Estimates for ideal, clean interfaces

estimated r2SCAN+rVV10 run on P63/mmc Ru(10-10) on Pnnm CuSe2(101) finished: interface separation energy = 3.25 J m⁻²
estimated r2SCAN+rVV10 run on orthorhombic CaTi2O4(001) grown on hexagonal InGaO3(10-12) (remark: this method failed a lab check: work of separation) finished: interface separation energy = 2.09 J m⁻²
estimated r2SCAN+rVV10 run on rhombohedral InF3(01-12) grown on α-BiNbO4(010) finished: interface separation energy = 0.32 J m⁻²
estimated r2SCAN+rVV10 run on L21 Co2FeAl(111) grown on cubic ZnS(110) (remark: this method failed a lab check: work of separation) finished: interface separation energy = 1.79 J m⁻²
estimated r2SCAN+rVV10 run on R-3m Y2C(0001) on Pnma SnSe(100) (remark: this method failed a lab check: work of separation) finished: interface separation energy = 1.87 J m⁻²
estimated r2SCAN+rVV10 run on P6/mmm AlB2(10-11) on I41/amd ScVO4(100) (remark: this method failed a lab check: work of separation) finished: interface separation energy = 0.85 J m⁻²
estimated r2SCAN+rVV10 run on orthorhombic ZrGe2(010) grown on cubic MgPd(111) finished: interface separation energy = 2.79 J m⁻²
estimated r2SCAN+rVV10 run on I4/m Ti5Se4(110) on Fm-3m ThP(100) finished: interface separation energy = 1.06 J m⁻²
estimated r2SCAN+rVV10 run on CsCl-type TbZn(110) grown on monoclinic ScNbO4(010) (remark: this method failed a lab check: work of separation) finished: interface separation energy = 1.64 J m⁻²
estimated r2SCAN+rVV10 run on fluorite-type PrH2(110) grown on cubic LaRu2(110) finished: interface separation energy = 2.65 J m⁻²
estimated r2SCAN+rVV10 run on tetragonal Cr5B3(001) grown on cubic MnSe(100) (remark: this method failed a lab check: work of separation) finished: interface separation energy = 2.77 J m⁻²
estimated r2SCAN+rVV10 run on Fm-3m SrO(100) on Fm-3m LiI(110) finished: interface separation energy = 0.43 J m⁻²
estimated r2SCAN+rVV10 run on cubic Ni3Ge(111) grown on cubic CdSe(100) (remark: this method failed a lab check: work of separation) finished: interface separation energy = 1.74 J m⁻²
estimated r2SCAN+rVV10 run on rhombohedral As(0001) grown on monoclinic TaSb2(10-1) finished: interface separation energy = 0.44 J m⁻²
estimated r2SCAN+rVV10 run on cubic Mo3Ge(100) grown on fcc Ni(110) finished: interface separation energy = 4.79 J m⁻²
estimated r2SCAN+rVV10 run on CaFe2O4-type SrY2O4(001) grown on orthorhombic SrGd2O4(001) finished: interface separation energy = 2.18 J m⁻²
estimated r2SCAN+rVV10 run on cubic BAs(110) grown on cubic Ag2O(100) finished: interface separation energy = 2.28 J m⁻²
estimated r2SCAN+rVV10 run on tetragonal Ni3P(110) grown on hexagonal CrSb(0001) finished: interface separation energy = 2.79 J m⁻²
estimated r2SCAN+rVV10 run on Fm-3m GeTe(110) on I-4 ZnAl2Te4(100) finished: interface separation energy = 0.26 J m⁻²
estimated r2SCAN+rVV10 run on cubic SrMg(110) grown on cubic Ta3Al2C(100) finished: interface separation energy = 2.31 J m⁻²
estimated r2SCAN+rVV10 run on hexagonal CdSe(0001)B grown on zinc-blende ZnTe(111)A finished: interface separation energy = 1.36 J m⁻²
estimated r2SCAN+rVV10 run on cubic Ni3Ge(110) grown on orthorhombic Sr2Ge(100) (remark: this method failed a lab check: work of separation) finished: interface separation energy = 2.17 J m⁻²
estimated r2SCAN+rVV10 run on tetragonal FeNi(101) grown on rhombohedral ScAlCO(10-11) (remark: this method failed a lab check: work of separation) finished: interface separation energy = 2.14 J m⁻²
estimated r2SCAN+rVV10 run on Cmcm ZrSi(111) on P63/mmc Zr2InN(0001) finished: interface separation energy = 3.31 J m⁻²